Nb (110) on top of SiB$_3$ (110)
functional: ML-r²SCAN+rVV10 with HSE06 band edges
remark: this method failed a lab check
electron barrier height: 0.8 eV

MgAg (110) on top of AgSbF$_6$ (100), fit 2
functional: ML-r²SCAN+rVV10 with HSE06 band edges
remark: this method failed a lab check
electron barrier height: 0.1 eV

β-W (111) on top of Rb$_2$P$_3$ (111)
functional: ML-r²SCAN+rVV10 with HSE06 band edges
remark: this method failed a lab check
electron barrier height: 0.7 eV

Fm-3m Rh(100) on P42/mnm SnO2(110), fit 2
functional: ML-r²SCAN+rVV10 with HSE06 band edges
remark: this method failed a lab check
electron barrier height: 0.1 eV

Fd-3m MgCu2(111) on I-4 ZnAl2Se4(001)
functional: ML-r²SCAN+rVV10 with HSE06 band edges
remark: this method failed a lab check
electron barrier height: 1.2 eV

YGe$_3$ (010) on top of LaBr$_3$ (10-11)
functional: ML-r²SCAN+rVV10 with HSE06 band edges
remark: this method failed a lab check
electron barrier height: 0.8 eV

I4/mmm VNi3(101) on R3c BiAlO3(11-20)
functional: ML-r²SCAN+rVV10 with HSE06 band edges
remark: this method failed a lab check
electron barrier height: 0.9 eV

Tl (0001) on top of BaCu$_2$O$_2$ (112)
functional: ML-r²SCAN+rVV10 with HSE06 band edges
remark: this method failed a lab check
electron barrier height: 1.0 eV

Co$_2$MnSn (111) on top of Ag$_3$AsS$_4$ (010)
functional: ML-r²SCAN+rVV10 with HSE06 band edges
remark: this method failed a lab check
electron barrier height: 0.7 eV

ZrB$_2$ (10-11) on top of BaZnF$_4$ (110)
functional: ML-r²SCAN+rVV10 with HSE06 band edges
remark: this method failed a lab check
electron barrier height: 2.3 eV

ZrTe$_2$ (0001) on top of SrTe (100)
functional: ML-r²SCAN+rVV10 with HSE06 band edges
remark: this method failed a lab check
electron barrier height: 2.1 eV

Ru$_4$Si$_3$ (001) on top of AlIn$_3$N$_4$ (010) (Cm) [wurtzite (11-20)]
functional: ML-r²SCAN+rVV10 with HSE06 band edges
remark: this method failed a lab check
electron barrier height: -0.3 eV

PtCoO$_2$ (01-12) on top of InSe (0001) (P6$_3$/mmc)
functional: ML-r²SCAN+rVV10 with HSE06 band edges
remark: this method failed a lab check
electron barrier height: 0.0 eV

Pm-3n Mo3Si(100) on P63/mmc MoSe2(0001)
functional: ML-r²SCAN+rVV10 with HSE06 band edges
remark: this method failed a lab check
electron barrier height: 0.6 eV

Pm-3m LuMg(100) on P212121 GeF2(011)
functional: ML-r²SCAN+rVV10 with HSE06 band edges
remark: this method failed a lab check
electron barrier height: 2.0 eV

TbHg (110) on top of HgCdTe$_2$ (112) [zincblende (110)]
functional: ML-r²SCAN+rVV10 with HSE06 band edges
remark: this method failed a lab check; 4f levels left out
electron barrier height: -0.4 eV

NbRh$_3$ (100) on top of Sb$_2$Se$_3$ (101)
functional: ML-r²SCAN+rVV10 with HSE06 band edges
remark: this method failed a lab check
electron barrier height: 0.9 eV

NbAs (001) on top of Sc$_2$Si$_2$O$_7$ (110)
functional: ML-r²SCAN+rVV10 with HSE06 band edges
remark: this method failed a lab check
electron barrier height: 1.4 eV

NiSb (10-11) on top of Sb$_2$Se$_3$ (100)
functional: ML-r²SCAN+rVV10 with HSE06 band edges
remark: this method failed a lab check
electron barrier height: 0.5 eV

PtTe (0001) on top of HfS$_2$ (0001)
functional: ML-r²SCAN+rVV10 with HSE06 band edges
remark: this method failed a lab check
electron barrier height: 0.3 eV

MoC (10-10) on top of AgLaOS (102)
functional: ML-r²SCAN+rVV10 with HSE06 band edges
remark: this method failed a lab check
electron barrier height: 1.1 eV

NiAl (110) on top of SrMg$_2$Bi$_2$ (10-11)
functional: ML-r²SCAN+rVV10 with HSE06 band edges
remark: this method failed a lab check
electron barrier height: 0.6 eV

PdSb$_2$ (100) on top of cubic ZrO$_2$ (111)
functional: ML-r²SCAN+rVV10 with HSE06 band edges
remark: this method failed a lab check
electron barrier height: 1.6 eV

Ni$_2$Ge (001) on top of Y$_3$GaO$_6$ (110)
functional: ML-r²SCAN+rVV10 with HSE06 band edges
remark: this method failed a lab check
electron barrier height: 2.1 eV